Surrogate-model predictions (not simulated directly).

Within ML-r²SCAN shifted to the HSE06 gap + SOC, trigonal ReTlPoBr$_6$ (P312, trigonal) is found to have an efficiency of an ideal solar cell 0.5 μm thick by direct absorption of 25.0 %.
tetragonal BO$_2$ (P$\bar{4}$2$_1$c, tetragonal) was studied in ML-r²SCAN+rVV10 shifted to the HSE06 gap, where its efficiency of an ideal solar cell 0.5 μm thick by direct absorption equals 0.1 %.
Within ML-r²SCAN+rVV10 shifted to the HSE06 gap, monoclinic CrCsGeSe$_4$ (Pm, monoclinic) is found to have an efficiency of an ideal solar cell 0.5 μm thick by direct absorption of 20.0 %.
Within ML-r²SCAN+U shifted to the HSE06 gap, Na2AlFeO4 (R-3m) is found to have an efficiency of an ideal solar cell 0.5 μm thick by direct absorption of 0.5 %.
Within ML-r²SCAN shifted to the HSE06 gap, monoclinic TaCoHg$_2$O$_6$ (P2$_1$/c, monoclinic) is found to have an efficiency of an ideal solar cell 0.5 μm thick by direct absorption of 6.1 %.
triclinic V$_7$Pb$_2$Cs$_3$O$_{21}$ (P$\bar{1}$, triclinic) was studied in ML-r²SCAN shifted to the HSE06 gap + SOC, where its efficiency of an ideal solar cell 0.5 μm thick by direct absorption equals 0.8 %.
Within ML-r²SCAN+rVV10 shifted to the HSE06 gap, orthorhombic AgDyCaTeS$_2$ (Cmcm, orthorhombic) is found to have an efficiency of an ideal solar cell 0.5 μm thick by direct absorption of 12.7 %.
hexagonal FeTa$_3$O$_9$ (P6$_3$, hexagonal) was studied in ML-r²SCAN shifted to the HSE06 gap, where its efficiency of an ideal solar cell 0.5 μm thick by direct absorption equals 0.1 %.
BaHfSiO5 (C2/c) was studied in ML-r²SCAN shifted to the HSE06 gap, where its efficiency of an ideal solar cell 0.5 μm thick by direct absorption equals 0.0 %.
Within ML-r²SCAN+rVV10 shifted to the HSE06 gap, trigonal TiRbKCl$_6$ (P$\bar{3}$1c, trigonal) is found to have an efficiency of an ideal solar cell 0.5 μm thick by direct absorption of 1.0 %.
monoclinic NpAg$_2$Rb$_2$S$_4$ (C2/m, monoclinic) was studied in ML-r²SCAN shifted to the HSE06 gap, where its efficiency of an ideal solar cell 0.5 μm thick by direct absorption equals 17.2 %.
Within ML-r²SCAN shifted to the HSE06 gap, Ag2CrO4 (P-31m) is found to have an efficiency of an ideal solar cell 0.5 μm thick by direct absorption of 9.9 %.
Within ML-r²SCAN+U shifted to the HSE06 gap, orthorhombic NbGaO$_4$ (Pnc2, orthorhombic) is found to have an efficiency of an ideal solar cell 0.5 μm thick by direct absorption of 0.0 %.
Within ML-r²SCAN shifted to the HSE06 gap, monoclinic PbSiO$_3$ (P2$_1$/m, monoclinic) is found to have an efficiency of an ideal solar cell 0.5 μm thick by direct absorption of 0.0 %.
trigonal CrBaSO$_6$ (P$\bar{3}$1c, trigonal) was studied in ML-r²SCAN shifted to the HSE06 gap, where its efficiency of an ideal solar cell 0.5 μm thick by direct absorption equals 7.7 %.
monoclinic Co$_3$Ca$_3$Sr$_3$Fr$_2$S$_{22}$ (C2/c, monoclinic) was studied in ML-r²SCAN shifted to the HSE06 gap, where its efficiency of an ideal solar cell 0.5 μm thick by direct absorption equals 23.3 %.